(0001) Bi$_2$O$_3$ surface (space group P$\bar{3}$m1, trigonal); ML-r²SCAN; surface energy γ 0.1 J m-2
Nb$_{0.9}$Ti$_{0.1}$O$_{2.45}$/single-layer MoTe$_2$ interface; ML-r2SCAN with hybrid band edges (remark: a learned potential made the glass; this method failed a lab check); electron tunneling barrier -0.3 eV
Ba2ZrTa2GeO11 (space group R-3); ML-r2SCANh; static dielectric constant ε$_0$ 17
Bi$_2$Te$_2$Se bilayer; ML-r2SCAN+rVV10 (remark: this method failed a lab check); work of separation W$_{sep}$ 0.29 J m-2